Neural-network predictions for known or invented materials:

| crystal | space group | case | method | remark | (-/0) thermodynamic transition level above the valence band edge [eV] |
|---|---|---|---|---|---|
| BP | P63mc | C_P | ML-r2SCAN with HSE06 band edges | further charges may be stable | 0.07 |
| LaVO4 | I41/a | Si_La | ML-HSE06 hybrid DFT | further charges may be stable | 4.00 |
| Li2SeO3 | P21/c | Li vacancy | ML-HSE06 hybrid DFT | further charges may be stable | 0.77 |
| MnH26C31N18 | R3 | Mg_H | ML-r2SCAN with HSE06 band edges | further charges may be stable | 3.16 |
| Ba2TaN3 | Cmc21 | Ba_N | ML-HSE06 hybrid DFT | further charges may be stable | 2.57 |
| SrZr4(AsO4)6 | R-3 | Zr_Sr | ML-DD-RSH-CAM | further charges may be stable | 7.07 |
| KNaGa2Ti4O12 | P21/m | K vacancy | ML-r2SCAN+rVV10 with HSE06 band edges | further charges may be stable | 1.08 |
| Ba2Co2O5 | P21 | C_O | ML-HSE06 hybrid DFT | further charges may be stable | 2.10 |
| Sr2NbN3 | C2/c | W_Nb | ML-DD-RSH-CAM | further charges may be stable | 3.51 |
| As2S3 | P-1 | Sn_As | ML-r2SCAN+rVV10 with HSE06 band edges | further charges may be stable | 0.91 |
| CsCr3Se3 | P63/m | V_Cr | ML-HSE06 hybrid DFT | further charges may be stable | 0.82 |
| Ga2S3 | Cc | V_S | ML-r2SCAN with HSE06 band edges | further charges may be stable | 2.41 |
| Zn2PN3 | P2/c | P_N | ML-HSE06 hybrid DFT | further charges may be stable | 3.49 |
| GaP | F-43m | Ga on P's site | ML-r2SCAN meta-GGA | further charges may be stable | 0.82 |
| InP | F-43m | S_P | ML-r2SCAN+rVV10 with HSE06 band edges | further charges may be stable | 1.69 |
| BaGeS2 | P21/c | Ge on Ba's site | ML-r2SCAN with HSE06 band edges | further charges may be stable | 1.92 |